Crystal; Space group; System; Theory; Remark; Result
amorphous Si42La42Ti16 oxynitride with 33% N; -; -; ML-r²SCAN; a learned potential made the glass; formation energy -2.7 eV/atom
Fe3Rh3Zn2; No. 166; -; ML-r²SCAN; -; shear modulus 85 GPa
amorphous Al2O3-GeO2 (35.1 mol% Al2O3, balance GeO2); -; -; ML-r2SCAN+rVV10; a learned potential made the glass; Young's modulus 105 GPa
SiS2(100) grown on cubic ZrO2(111); -; -; ML-r2SCAN+rVV10 with HSE06 band edges; -; valence offset (film less substrate) 0.8 eV
Ba5PdAg; No. 11; -; ML-r²SCAN; -; phonon-limited resistivity at 300 K 118 μΩ cm
Li7ScSiBSe4S4; No. 31; -; ML-r²SCAN; without LO-TO splitting; top optical phonon 666 cm-1
KZr2N3; P-3m1; -; ML-r²SCAN; -; energy of formation -1.6 eV/atom
CrRh on amorphous Al2O3 with 4.5 O/nm² between them; -; -; ML-r²SCAN; "a learned potential made the glass; this method failed a lab check"; effective work function 5.1 eV
β-Al0.5In0.25Ga1.25O3/β-Y0.75Al1.25O3, strained to β-AlGaO3 (010); -; -; an ML model of a dielectric-dependent hybrid + SOC; this method failed a lab check; hole barrier from the first layer into the second 0.2 eV
RbAgCaCl4; No. 11; -; ML-HSE; -; predicted band gap 4.8 eV
Ti6CuZn; Pm; -; ML-r²SCAN; -; shear modulus 48 GPa
SrZr(PO4)2; No. 164; -; ML-r²SCAN; -; energy of formation -3.0 eV/atom
Rb2AgInCl6; No. 225; -; ML-HSE; -; predicted band gap 2.3 eV
amorphous Mo57B31Fe12; -; -; ML-r²SCAN; "a learned potential made the glass; the modulus is about 15% above a fully relaxed glass's"; Young's modulus 232 GPa
(100)-oriented ScMg5Ga2 surface; No. 71; -; ML-r²SCAN; -; surface energy 0.9 J/m2
I4/mcm CoSn2(101) on F-43m CdSe(110); -; -; ML-r2SCAN+rVV10 with HSE06 band edges; this method failed a lab check; electron barrier 0.0 eV
largely disordered BaAg on an amorphous HfO2 substrate; -; -; ML-r²SCAN; "a learned potential made the glass; this method failed a lab check"; effective work function 3.3 eV
CuCdBeAlS4; No. 4; -; ML-r2SCAN, averaged at 300 K, over all directions; -; mean hole mass 1.9 mₑ
Rb2Al2O(BiO3)2; No. 14; -; ML-r²SCAN; -; energy of formation -2.2 eV/atom
Mn3AlC2; No. 194; -; ML-r²SCAN; -; plasma frequency 2.9 eV
Ca4TeO3; Fm-3; -; ML-r²SCAN; -; mean lattice thermal conductivity with one isotope of each element at 300 K by the Boltzmann equation in r2SCAN 4 W/(m K)
Fe2VO4(AsO4); No. 59; (001) face, from the bulk band edges; ML-r2SCAN+U+rVV10; -; ionization energy 8.0 eV
β-Ga1.25Al0.75O3/β-Al0.25In0.5Ga1.25O3, strained to β-Al0.5Ga1.5O3 (001); -; -; an ML model of a dielectric-dependent hybrid + SOC; this method failed a lab check; electron barrier from the first layer into the second -0.9 eV
BAs(111)B grown on rhombohedral InSe(0001), coincidence cell 2; -; -; ML-r2SCAN+rVV10 with HSE06 band edges; -; valence offset (film less substrate) 0.6 eV
Cu6In; No. 176; -; ML-r²SCAN; -; energy of formation 0.0 eV/atom
Sr3Ga3Si2SbO14; P321; neutral Ga vacancy, Ga-rich; ML-r²SCAN; -; defect formation energy 9.8 eV
Sn3Mo on an amorphous ZrO2 substrate; -; -; ML-r²SCAN; "a learned potential made the glass; this method failed a lab check"; effective work function 4.3 eV
amorphous Zr49Se26Te17Ga8; -; -; ML-r2SCAN with HSE06's shift; "a learned potential made the glass; this method failed a lab check"; predicted Tauc gap 2.2 eV
LaSc14I2Br14N7; No. 99; -; ML-vdW-DF3-opt2; -; predicted band gap 0.0 eV
ThCd3P2Se2; No. 160; -; ML-r2SCAN+rVV10; -; mean lattice thermal conductivity with one isotope of each element at 300 K by the Boltzmann equation in r2SCAN 5 W/(m K)
amorphous Si0.65Mg0.35OxNy (N/(N+O) = 0.07); -; -; an ML model of a learned potential; -; density 2.5 g/cm³
amorphous In2O3-TiO2-SiO2 (35.8 mol% SiO2 and 23.5 mol% In2O3, balance TiO2); -; -; ML-r2SCAN+rVV10; a learned potential made the glass; density 4.5 g/cm³